MgSn$_2$Mo$_3$O$_{13}$ [P2/c]; ML-r2SCAN+U and HSE06; low-frequency dielectric constant: 17
CsIr$_4$Al$_3$Sb (001) [P4/nmm]; ML-r2SCAN+rVV10; surface energy: 0.2 J m-2
non-crystalline Sn$_{14}$Ge$_7$Se$_{79}$ (at.%); ML-r²SCAN (remark: a learned potential made the glass); dielectric constant κ (static): 11
CaTi$_3$SnNi [P-6m2]; ML-r²SCAN; intraband plasma frequency: 2.3 eV
Na$_3$Sn$_3$Sb$_2$Te$_4$ [I4/mmm]; ML-r²SCAN; formation enthalpy: -0.5 eV/atom
non-crystalline Sc$_{20}$As$_{44}$Se$_{12}$S$_{24}$ (at.%); ML-r2SCAN with HSE06's shift (remark: a learned potential made the glass; this method failed a lab check); predicted E$_{Tauc}$: 1.6 eV
Cd$_2$Br$_3$F [P2$_1$]; ML-r2SCAN+rVV10; predicted energy band gap: 2.9 eV
non-crystalline In$_{26}$Ge$_{11}$P$_{22}$Te$_{41}$ (at.%); ML-r²SCAN (remark: a learned potential made the glass); dielectric constant κ (static): 24
In0.1875Al0.8125As/In0.125Al0.5625Ga0.3125As0.75P0.25 on GaAs(001); ML-HSE06+SOC (remark: this method failed a lab check); valence band offset of In$_{0.1875}$Al$_{0.8125}$As with respect to In$_{0.125}$Al$_{0.5625}$Ga$_{0.3125}$As$_{0.75}$P$_{0.25}$: 0.0 eV
LaZnSi (101) [Pnma]; ML-RPBE; DFT-RPBE adsorption energy E$_{ads}$ of N: -1.2 eV
BaCu$_2$O$_3$ (001) [Cmmm], from the bulk band edges; ML-r²SCAN; ionization potential: 1.9 eV
Ni3Pd2Mg3 [R-3m]; ML-r²SCAN; predicted energy band gap: 0.0 eV
Sc$_4$CoSi$_8$ [Pmm2]; ML-r²SCAN; shear elastic modulus: 73 GPa
Ni5Mo2TeO14 [R3]; ML-r2SCAN+U; shear elastic modulus: 55 GPa
film of HfSiS(001) on MgAl$_2$O$_4$(110); ML-r2SCAN+rVV10 with HSE06 band edges (remark: this method failed a lab check); Φ$_{Bn}$: 3.5 eV
BeCdTe$_2$ (210) [Pna2$_1$]; ML-r2SCAN+rVV10; ionization potential: 5.6 eV